Q: What does ML-r2SCAN with HSE06 band edges give for As on Si's site in LiAlSi2O6 in C2/c (in the growth that favours it most) (remark: further charges may be stable)?
A: The formation energy with Fermi level in mid gap is 1.65 eV.

Q: What does ML-r2SCAN meta-GGA give for the B–Al antisite pair in Al2B in No. 190 (charge: 0)?
A: The energy to exchange two nearby atoms is 2.94 eV.

Task: estimate the ML-r2SCAN+rVV10 with HSE06 band edges result for the RuAl(110)–YTaO4(010) interface.
Answer: electron barrier 1.18 eV

Task: estimate the ML-r2SCAN with HSE06 band edges result for the RuSb/6H-SiC(0001) interface (remark: this method failed a lab check).
Answer: electron barrier 0.79 eV